Machine-learning estimates, not calculations

| compound | theory | remark | separation work [J/m2] |
|---|---|---|---|
| MgS(100) on a rhombohedral CuAlO₂(011̄2) substrate | ML-predicted r2SCAN+rVV10 | - | 0.56 |
| PtGe₂(010) on a GaAs(110) substrate | ML-predicted r2SCAN+rVV10 | this method failed a lab check: work of separation | 1.46 |
| Ba₃SnO(110) on a FeP₂(001) substrate | ML-predicted r2SCAN+rVV10 | this method failed a lab check: work of separation | 1.43 |
| SrF₂(110) on a NaBr(110) substrate | ML-predicted r2SCAN+rVV10 | - | 0.64 |
| hexagonal Co(101̄0) on a GaS(0001) substrate | ML-predicted r2SCAN+rVV10 | this method failed a lab check: work of separation | 0.68 |
| TiS₃(101̄) on an YOF(0001) substrate | ML-predicted r2SCAN+rVV10 | - | 0.32 |
| MgSe₂(110) on a SnF₃(100) substrate | ML-predicted r2SCAN+rVV10 | - | 0.76 |
| Fm-3m TiC(100) on Cmcm CaPtO3(010) | ML-predicted r2SCAN+rVV10 | this method failed a lab check: work of separation | 1.81 |
| P63/mmc Cr2AlC(0001) on Fd-3m Gd2Ti2O7(100) | ML-predicted r2SCAN+rVV10 | this method failed a lab check: work of separation | 1.82 |
| Ir₃Si(101) on a MgAg(111) substrate | ML-predicted r2SCAN+rVV10 | - | 3 |
| Fm-3m NaCl(100) on R-3m RbNdSe2(10-11) | ML-predicted r2SCAN+rVV10 | - | 0.2 |
| MgPd(100) on a hexagonal MoS₂(0001) substrate | ML-predicted r2SCAN+rVV10 | this method failed a lab check: work of separation | 1.14 |